Estimated by a model fitted to DFT

ML-predicted DFT (r2SCAN) run on ZrO2 (P42/nmc), I migration by the vacancy mechanism, tetragonal, on O's site, paired with a vacancy of O, charge +3 finished: migration barrier = 2.07 eV
ML-hybrid DFT (HSE06) run on BAs (F-43m), Ca migration by the interstitial mechanism, zinc-blende, charge +2 finished: migration barrier = 1.91 eV
ML-hybrid DFT (HSE06) run on GaAs (F-43m), hafnium hopping between interstitial positions, zinc-blende, neutral charge state finished: migration barrier = 1.64 eV
ML-DFT (r2SCAN) run on Ga2O3 (C2/m), arsenic hopping between interstitial positions, β-phase, 1+ charge state finished: migration barrier = 0.51 eV